Estimated by a model fitted to DFT

ML-predicted r2SCAN+rVV10 gives tetragonal SnO₂ (101)/tetragonal CuBSe₂ (110) a work per unit area to separate the interface into two free surfaces of 1.15 J/m^2. ML-predicted r2SCAN+rVV10 predicts that orthorhombic MgTe₂O₅ (001)/cubic Xe (110) has a work per unit area to separate the interface into two free surfaces of 0.17 J/m^2. ML-predicted r2SCAN+rVV10 gives orthorhombic PtGe (001)/rhombohedral InF₃ (01-12) (remark: this method failed a lab check: work of separation) a work per unit area to separate the interface into two free surfaces of 0.69 J/m^2. ML-predicted r2SCAN+rVV10 predicts that tetragonal SrTiN₂ (001)/orthorhombic Sr₂Sn (001) has a work per unit area to separate the interface into two free surfaces of 0.56 J/m^2.